Calculated results with some random noise added

Calculations on F at the O position next to F at the O position in sinoite (Si2N2O) with approximate HSE06 yield a (2+/0) charge transition level below the CBM of 3.19 eV.
With approximate HSE06, we obtain for Cd at the Ga position next to Zn at the Ga position in wurtzite GaN a (-/2-) charge transition level above the VBM of 1.14 eV.
Calculations on Cu at the Zn position next to N at the O position in wurtzite ZnO [P6_3mc] with approximate HSE06 yield a binding energy E_b (> 0 is attractive) for neutral pair from neutral constituents of 0.54 eV.
With approximate r2SCAN, we obtain for Co hopping between interstitial positions in hexagonal BeO [P6_3mc] (wurtzite, q=0, unpaired electrons: 1) a migration barrier in the (0 0 1) plane of 0.85 eV.
Calculations on Zr at the Ga position next to an O vacancy in beta-Ga2O3 with approximate HSE06 (remark: Zr_Ga–v_O(+3) has rearranged away from the named sites) yield a (3+/+) charge transition level above the VBM of 2.35 eV.
Calculations on Ge at the In position next to W at the In position in bixbyite In2O3 with approximate HSE06 yield a (4+/2+) charge transition level above the VBM of 2.32 eV.
Calculations on Cl at the O position next to a Zr vacancy in m-ZrO2 with approximate HSE06 (remark: Cl_O–v_Zr can rearrange into a lower defect; v_Zr can rearrange into a lower defect) yield a binding energy E_b (> 0 is attractive) for Fermi level in the middle of the gap of 3.22 eV.
With approximate HSE06, we obtain for Cl migration by the interstitial mechanism in LiTaO3 [R3c] (rhombohedral, charge -1) (remark: In r2SCAN another form that isn't compact lies up to 0.3 eV below the one that the barrier counts from) a migration energy (E_m) for three-dimensional transport of 1.23 eV.